Approximate values: calculated results with some random noise added.

The predicted metastable charge-state transition level (4−/3−) under the CBM for the (Sn_Hf–Sr_Hf) defect complex in m-HfO2 (remark: some electrons of Sn_Hf–Sr_Hf(-4) may be the host's own), using approximate HSE06, is 1.3 eV.
For reference, the approximate HSE06 metastable charge-state transition level (2−/−) under the CBM for the (C_Al–N_O) defect complex in corundum (Al2O3) is 3.61 eV.
With exchange and correlation described by approximate HSE06, the metastable charge-state transition level (+/2+) under the CBM for the (F_O–H_i) defect complex in C-type Y2O3 is 0.6 eV.
The approximate HSE06 prediction for the metastable charge-state transition level (4−/3−) under the CBM of the (P_Si–Si_Hf) defect complex in HfSiO4 (I4_1/amd) (remark: P_Si–Si_Hf(-4) may not be converged; the host may rearrange around P_Si–Si_Hf(-4)) is about 1.03 eV.
Result for the (F_O–F_O) defect complex in cubic Sc2O3 (Ia-3), approximate HSE06 level, metastable charge-state transition level (+/2+) under the CBM: about 0.99 eV.
For C on O's site next to Ti on Zr's site in monoclinic ZrO2 (P21/c) (remark: the host may rearrange around C_O–Ti_Zr(+6); C_O–Ti_Zr(+6) may not be converged), the metastable charge-state transition level (5+/6+) under the CBM at the approximate HSE06 level of theory is 2.17 eV.
With exchange and correlation described by approximate HSE06, the metastable charge-state transition level (2−/−) under the CBM for the (C_Al–Hf_Al) defect complex in alpha-Al2O3 (R-3c) (remark: C_Al–Hf_Al(-2) has rearranged away from the named sites) is 2.3 eV.
At the approximate HSE06 level, the metastable charge-state transition level (+/2+) under the CBM for the (P_Si–V_O) defect complex in zircon-type ZrSiO4 is 4.98 eV.
In this work, the metastable charge-state transition level (2+/3+) under the CBM for the (N_O–Zr_Al) defect complex in corundum (Al2O3) at the approximate HSE06 level is 7.7 eV.
Q: What is the approximate HSE06 metastable charge-state transition level (−/0) under the CBM for the (H_i–O_i) defect complex in monoclinic Ga2O3 (remark: the host may rearrange around H_i–O_i(0))? A: 1.3 eV.
Approximate HSE06 metastable charge-state transition level (2+/3+) under the CBM for a vacancy of O next to interstitial H in alpha-quartz SiO2 (P3221) (remark: v_O–H_i(+3) is lower with its parts further apart; v_O–H_i(+3) may not be converged): 4.90 eV.
For reference, the approximate HSE06 metastable charge-state transition level (4−/3−) under the CBM for the (Mg_Hf–V_O) defect complex in ordered Hf0.5Zr0.5O2 (Pc, ordered alloy structure) is about 0.08 eV.
What does approximate HSE06 give for the metastable charge-state transition level (2−/−) under the CBM of Al on Zr's site next to interstitial H in HfZrO4 (Pc, an ordered alloy)? about 1.7 eV.
The table lists the approximate HSE06 metastable charge-state transition level (3+/4+) under the CBM for C on O's site next to F on O's site in bixbyite In2O3 (Ia-3) as 0.96 eV.
In approximate HSE06, the metastable charge-state transition level (3+/4+) under the CBM associated with the (C_N–H_i) defect complex in w-AlN (remark: C_N–H_i(+4) may not be converged) is about 5.33 eV.
Estimated metastable charge-state transition level (−/0) under the CBM for the (F_O–Mg_Hf) defect complex in ordered Hf0.5Zr0.5O2 (Pc, ordered alloy structure) (approximate HSE06): about 4.83 eV.
Estimated metastable charge-state transition level (−/0) under the CBM for the (C_Al–Cl_O) defect complex in alpha-Al2O3 (remark: C_Al–Cl_O can rearrange into a lower defect) (approximate HSE06): about 2.46 eV.
